RbAgSn₂Br₆ (#146) was studied in ML-r2SCAN+rVV10, where its bulk modulus B equals 15.1 GPa.
Pt₇Ga (#123) was studied in ML-PBEsol, where its ρ(300 K) equals 23.0 μΩ-cm.
the In₀.₇₅Al₀.₂₅As₀.₁₈₇₅P₀.₈₁₂₅/In₀.₃₁₂₅Ga₀.₆₈₇₅As heterojunction on a (001) In₀.₈₁₂₅Al₀.₁₈₇₅P substrate was studied in ML-HSE06+SOC (remark: this method failed a lab check), where its conduction band offset of In₀.₃₁₂₅Ga₀.₆₈₇₅As with respect to In₀.₇₅Al₀.₂₅As₀.₁₈₇₅P₀.₈₁₂₅ equals -0.48 eV.
La4Ir2In5 (P2/m) was studied in ML-r²SCAN, where its bulk modulus B equals 60 GPa.
BaTiAg₂SnO₅ (#7) (at 300 K) was studied in ML-r²SCAN, where its lattice thermal conductivity without isotope scattering equals 1.23 W/m·K.
BaCO₃(101) [Pnma] contacted by TiN(100) [Fm3̄m] was studied in ML-r2SCAN+rVV10 with HSE06 band edges (remark: this method failed a lab check), where its Schottky barrier Φ_n equals 1.29 eV.
Within ML-r²SCAN, Ni₆ZnAl₅ (#166) is found to have a ρ(300 K) of 7.7 μΩ-cm.
Within ML-HSE06, KBaLa(BO₃)₂ (#160) is found to have an estimated band gap of 5.55 eV.
Within ML-r²SCAN, La dissolved in Rh at 800 K is found to have a grain boundary segregation free energy of -1.79 eV.
Within ML-r²SCAN, Hf₆AlGa₂Pd₈W₄ (#13) is found to have a Drude plasma frequency of 2.66 eV.
Within ML-r2SCAN+rVV10 with HSE06 band edges, Fd-3m MgRh2O4(100) on Pnma Sb2S3(100) is found to have a valence band offset of MgRh₂O₄ with respect to Sb₂S₃ of -0.46 eV.
the GaAs₀.₀₆₂₅Sb₀.₉₃₇₅/In₀.₀₆₂₅Al₀.₉₃₇₅Sb heterojunction on a (001) In₀.₅₅Ga₀.₄₅As substrate was studied in ML-HSE06+SOC (remark: this method failed a lab check), where its valence band offset of GaAs₀.₀₆₂₅Sb₀.₉₃₇₅ with respect to In₀.₀₆₂₅Al₀.₉₃₇₅Sb equals 0.35 eV.